Properties predicted by machine learning for materials that may not exist

ML-r2SCAN with HSE06's shift predicts that amorphous Sr81Cr19 oxynitride with 25% N (remark: a learned potential made the glass; this method failed a lab check) has a predicted Tauc gap of 3.14 eV.
ML-r2SCAN with HSE06's shift predicts that glassy Ge₄₁Ag₉Se₄₂Te₈ (remark: a learned potential made the glass; this method failed a lab check) has a predicted Tauc gap of 0.72 eV.